Learned estimates of DFT results for materials that may not exist

formula & theory & remark & Young's modulus [GPa] \\
\hline
a-Ge–Si–Te–Se (19 at.% Ge, 32 at.% Si, 8 at.% Te and 41 at.% Se) & ML-r2SCAN+rVV10 & a learned potential made the glass & 31 \\
amorphous Sb58Ge16Te20Se6 & ML-r2SCAN+rVV10 & a learned potential made the glass & 30 \\
amorphous B46Al44Zn10 oxide & ML-r2SCAN+rVV10 & a learned potential made the glass & 88 \\
a-TaTiPbO$_x$ (Ta:Ti:Pb = 50:36:14) & ML-r2SCAN+rVV10 & a learned potential made the glass & 84 \\